# Predictions of a model fitted to DFT for possibly hypothetical materials

ML-DFT (r2SCAN) run on IrFeZr2 (P4/mmm) finished: bulk resistivity × electron mean free path = 12.8 ×10⁻¹⁶ Ω m²
ML-DFT (r2SCAN) run on GaNi6La12 (Im-3) finished: bulk resistivity × electron mean free path = 27.0 ×10⁻¹⁶ Ω m²
ML-DFT (r2SCAN) run on NiTaB2 (Amm2) finished: bulk resistivity × electron mean free path = 13.1 ×10⁻¹⁶ Ω m²
ML-DFT (r2SCAN) run on CuPd6Cr (P4/mmm) finished: bulk resistivity × electron mean free path = 10.8 ×10⁻¹⁶ Ω m²
ML-DFT (r2SCAN) run on Y5Al4 (P21/c) finished: bulk resistivity × electron mean free path = 40.3 ×10⁻¹⁶ Ω m²
ML-DFT (r2SCAN) run on CuGaCaGe2 (I-4m2) finished: bulk resistivity × electron mean free path = 26.0 ×10⁻¹⁶ Ω m²
ML-DFT (r2SCAN) run on Ni3W7O20 (C2/m) finished: bulk resistivity × electron mean free path = 65 ×10⁻¹⁶ Ω m²
ML-DFT (r2SCAN) run on Zr6MgSrC4 (P63/mmc) finished: bulk resistivity × electron mean free path = 25.4 ×10⁻¹⁶ Ω m²